Properties predicted by machine learning for materials that may not exist

Q: What does ML-r²SCAN with HSE06 band edges give for the calcium monosilicide/diamond(111) contact (remark: this method failed a lab check)?
A: The electron barrier is 3.92 eV.

Q: What does ML-r²SCAN with HSE06 band edges give for the yttrium dicarbide/InGaAs$_{2}$(001) contact (remark: this method failed a lab check)?
A: The electron barrier is -0.30 eV.